Estimates, from a fitted model

Columns: ML-estimated band gap [eV]; ML-estimated volume per atom [Å³ per atom]; ML-estimated Young's modulus [GPa]
Y2AlS4Cl is 3.26 22 72
Bi3IO4 is 2.30 19.9 62
Cd2InAgSe0.16S3.84 is 1.86 25 45.2
CsSiN3O7 is 3.86 14.3 41.2
YbZnIO is 2.02 22 61
Sr3AsN is 1.21 26 94
Ba2Sm0.3Nd0.7PO6 is 5.60 15.5 121
Ba2Si0.2Ge0.8 is 0.55 39 29.7